- Ho (10-16) (P6_3/mmc): ML-r2SCAN surface energy 1.12 J/m²
- silicon-antimony-tellurium-sulfur glass (43 at.% Si, 11 at.% Sb, 35 at.% Te and 11 at.% S): ML-r2SCAN+D3 (remark: a learned potential made the glass) predicted gap without tail states 1.32 eV
- SiGe (37.5% Ge)–In0.4375Ga0.5625As0.125P0.875 heterointerface grown on Si0.75Ge0.25(001): ML-HSE06 + spin-orbit coupling (remark: this method failed a lab check) electron barrier from the first layer into the second 0.26 eV
- AuAg4F5 (Immm): ML-r2SCAN energy of formation -1.02 eV per atom